Estimated by a model fitted to DFT

HfO2 in Pca21, vacancy of Hf next to interstitial O
functional: estimated HSE
remark: shallow levels aren't counted
transition level ε(0/+2) measured from the VBM: 1.09 eV

4H-carborundum, Si–Ni complex (Si_C–Ni_C)
functional: ML-predicted HSE
remark: shallow levels aren't counted
transition level ε(-1/0) measured from the VBM: 2.13 eV

diamond cubic Si in Fd-3m, Ag on Si's site next to Te on Si's site
functional: estimated HSE
remark: shallow levels aren't counted
transition level ε(-1/0) measured from the VBM: 0.91 eV

hexagonal La2O3 in P-3m1, Br on O's site next to Mo on La's site
functional: surrogate HSE
remark: shallow levels aren't counted
transition level ε(0/+1) measured from the VBM: 4.09 eV

beta-Ga2O3 in C2/m, Ga on O's site next to Re on Ga's site
functional: ML-predicted HSE
remark: shallow levels aren't counted
transition level ε(-1/0) measured from the VBM: 3.76 eV

ordered Hf0.5Zr0.5O2 in Pc, O–Zn complex (O_i–Zn_Zr), an ordered alloy
functional: estimated HSE
remark: shallow levels aren't counted
transition level ε(-2/0) measured from the VBM: 1.57 eV

β-trisilicon tetranitride in P6_3/m, N–Ti complex (N_i–Ti_Si)
functional: ML-HSE
remark: shallow levels aren't counted
transition level ε(-3/-2) measured from the VBM: 4.12 eV

2H-WSe2 in P63/mmc, interstitial H next to interstitial K
functional: ML-estimated HSE
remark: shallow levels aren't counted
transition level ε(0/+1) measured from the VBM: 1.26 eV